Neural-network predictions:

Q: What does ML-r2SCAN+rVV10 give for Rb2Mg3Cl8 in C2/m?
A: The electron effective mass m* is 0.4 m0.

Task: estimate the ML-r2SCAN+U result for a neutral missing Co atom (VCo) in Co2GeF8 in P-1 (Co-rich growth conditions).
Answer: formation energy E_f 5.2 eV

Q: What does ML-r2SCAN+U give for MgMn2O2F6 in P1 (evaluated at temperature T = 300 K)?
A: The lattice thermal conductivity κ_pure of isotopically pure material is 5 W m-1 K-1.

Q: What does ML-r2SCAN+rVV10 give for the (010) face of CdCr2SeS3 in Imm2?
A: The surface energy γ is 0.9 J/m^2.